Estimated by a model fitted to DFT

We ran ML-r2SCAN+rVV10 on Ag3Sn(100) (Pmmn) on top of silicon carbide (111)B (F-43m) (remark: this method failed a lab check: work of separation) and found that its work of separation W_sep is 2.7 J/m2.
When gallium(001) (Cmce) on top of thallium chloride (100) (Pm-3m) is calculated with ML-r2SCAN+rVV10 (remark: this method failed a lab check: work of separation), the work of separation W_sep is 0.33 J/m2.
When Nb2Se3(10-1) (P2_1/m) on top of LaZn5(11-21) (P6/mmm) is calculated with ML-r2SCAN+rVV10, the work of separation W_sep is 1.08 J/m2.
We ran ML-r2SCAN+rVV10 on cesium hexachlorostannate (111) (Fm-3m) on top of KNdS2(0001) (R-3m) and found that its work of separation W_sep is 0.31 J/m2.
We ran ML-r2SCAN+rVV10 on P63/mmc Ti2GaC(0001) on P-3m1 Hf2N2S(0001) (remark: this method failed a lab check: work of separation) and found that its work of separation W_sep is 3.51 J/m2.
When diplatinum silicide (112) (I4/mmm) on top of AlInN2(100) (Pmc2_1) [wurtzite (11-20)] is calculated with ML-r2SCAN+rVV10 (remark: this method failed a lab check: work of separation), the work of separation W_sep is 2.32 J/m2.
We ran ML-r2SCAN+rVV10 on I41/a CaMoO4(101) on P-3m1 SrZn2As2(10-11) and found that its work of separation W_sep is 0.67 J/m2.
When platinum(110) (Fm-3m) on top of niobium(111) (Im-3m) is calculated with ML-r2SCAN+rVV10, the work of separation W_sep is 6.42 J/m2.